Rough figures, taken from calculations and perturbed at random

approximate HSE06 predicts that an interstitial Li atom in the first coordination shell of In at a site normally held by Si in diamond cubic Si [Fd-3m] has a binding energy of the complex formed via In_Si(-1) + Li_i(+1) → In_Si–Li_i(0) of 0.52 eV.
approximate HSE06 gives a complex of the B vacancy and Be on the B sublattice at nearest-neighbour separation in c-BN (remark: Be_B–v_B(-4) may not be converged; Be_B–v_B can rearrange into a lower defect; v_B(-3) may not be converged) a reaction energy gain for Be_B(-1) + v_B(-3) → Be_B–v_B(-4) of -2.32 eV.
approximate HSE06 predicts that the first-neighbour pair formed by the Cl_C substitutional defect and the P_Si substitutional defect in 4H-SiC [P63mc] has a binding energy at E_F = mid-gap of 0.3 eV.
approximate HSE06 gives one Sc atom in place of a host Hf atom with Zr at a site normally held by Hf as its nearest neighbour in HfO2 [Pca21] a binding energy (positive if they attract) (Fermi level at the conduction band's bottom) of -0.8 eV.